Estimated by a model fitted to DFT

Within estimated r2SCAN+rVV10, a film of Fm-3m SrCl2 (110) on F-43m SiGe (110) is found to have a work of separation of 0.4 J/m².

Within estimated r2SCAN+rVV10, SrO-ended SrTiO3 (001) (cubic perovskite type) with a Pb (111) overlayer (remark: this method failed a lab check: a work of adhesion's change between two substrates) is found to have a work of separation of 0.47 J/m².

a film of P4/nmm ZrS (001) on Fm-3m Pb (100) was studied in estimated r2SCAN+rVV10, where its work of separation equals 0.69 J/m².

Within estimated r2SCAN+rVV10, a film of Fm-3m Pt (110) on Immm Nb3B4 (001) is found to have a work of separation of 5.5 J/m².